Estimates, from a fitted model

Each compound, then its ML-estimated optical dielectric constant
Ir0.5025Ru0.1675Se2 15
Pb1.83Mg0.04Nb1.96O6.39 (Fd-3m) 6.0
TeCl6 3.5
Cd2Fe12Pb2S22 11
Fe4NbP12 21
LiBiZrS4 8
Ga0.6953In0.2318Te 11
Na0.24Li3.76H8N4 2.5
H4IN 3.1
Sb2SeSr2Te4 18
Ca0.75Ba0.25Te 5.7
B2Na2S5Sr 3.9
CoF5Pt 3.1
La2V2O7 5.6
CdGeTe 14
Bi0.3As0.7F3 2.7
ClNPb 5.5
Mg0.98Fe0.02O (Fm-3m) 3.0
As2F12Mn3 2.2
K1.3Yb0.7O3 3.0
Cu0.95O0.05Br (F-43m) 4.3
LuO4Sb 3.8
PCl5 (phosphorus pentachloride) 3.3